Os(0001) on SrHfO3(001) (orthorhombic perovskite structure) / ML-r2SCAN+rVV10 with HSE06 band edges / electron barrier height: 2.25 eV
GeO2(110) (rutile type)–Ta(110) interface / ML-r2SCAN+rVV10 with HSE06 band edges / electron barrier height: 0.49 eV
HfO2(101) (tetragonal zirconia type)–Ga(010) interface / ML-r2SCAN+rVV10 with HSE06 band edges / electron barrier height: 2.23 eV
lithium metasilicate-type Li2SiO3(100)–W(110) interface / ML-r2SCAN+rVV10 with HSE06 band edges / electron barrier height: 2.63 eV
wurtzite-type AlN(11−20)–Rh(001) interface / ML-r2SCAN+rVV10 with HSE06 band edges / electron barrier height: 3.32 eV
TiAl(101) on WO3(001) (monoclinic tungsten trioxide structure) / ML-r2SCAN+rVV10 with HSE06 band edges / electron barrier height: -0.02 eV
β-YF3-type YF3(111)–Ir(111) interface / ML-r2SCAN+rVV10 with HSE06 band edges / electron barrier height: 4.87 eV
ilmenite-type MgTiO3(10−14)–Ir(111) interface / ML-r2SCAN+rVV10 with HSE06 band edges / electron barrier height: 1.64 eV
cubic perovskite-type KTaO3(110)–Ti(0001) interface / ML-r2SCAN+rVV10 with HSE06 band edges / electron barrier height: -0.36 eV
scheelite-type PbWO4(101)–Mg(0001) interface / ML-r2SCAN+rVV10 with HSE06 band edges / electron barrier height: 1.07 eV
Co(0001) on WO3(010) (monoclinic tungsten trioxide structure) / ML-r2SCAN+rVV10 with HSE06 band edges / electron barrier height: -0.05 eV
wolframite-type MgWO4(−111)–Sb(0001) interface / ML-r2SCAN+rVV10 with HSE06 band edges / electron barrier height: 0.68 eV
Pd(111) on SiC(110) (zinc blende structure) / ML-r2SCAN+rVV10 with HSE06 band edges / electron barrier height: 0.89 eV
Ag(001) on YAlO3(001) (orthorhombic perovskite structure) / ML-r2SCAN+rVV10 with HSE06 band edges / electron barrier height: 3.55 eV
Ni(111) on LaInO3(010) (orthorhombic perovskite structure) / ML-r2SCAN+rVV10 with HSE06 band edges / electron barrier height: 1.99 eV
Ir(111) on LiTaO3(10−10) (lithium niobate structure) / ML-r2SCAN+rVV10 with HSE06 band edges / electron barrier height: 1.98 eV
rock salt-type KBr(001)–Pt3Sn(111) interface / ML-r2SCAN+rVV10 with HSE06 band edges / electron barrier height: 3.01 eV
Hf-terminated orthorhombic perovskite-type SrHfO3(010)–Pd(001) interface / ML-r2SCAN+rVV10 with HSE06 band edges / electron barrier height: 3.15 eV
rutile-type SnO2(101)–W(110) interface / ML-r2SCAN+rVV10 with HSE06 band edges / electron barrier height: -0.28 eV
Sc(0001) on LaScO3(010) (orthorhombic perovskite structure) / ML-r2SCAN+rVV10 with HSE06 band edges / electron barrier height: 1.55 eV
HfO2(110) (polar orthorhombic hafnia type)–Pd(001) interface / ML-r2SCAN+rVV10 with HSE06 band edges / electron barrier height: 3.43 eV
ZrO2(001) (baddeleyite type)–TiN(001) interface / ML-r2SCAN+rVV10 with HSE06 band edges / electron barrier height: 0.87 eV
Be(0001) on YF3(111) (β-YF3 structure) / ML-r2SCAN+rVV10 with HSE06 band edges / electron barrier height: 4.09 eV
β-NaFeO2-type MgSiN2(100)–W(110) interface / ML-r2SCAN+rVV10 with HSE06 band edges / electron barrier height: 2.79 eV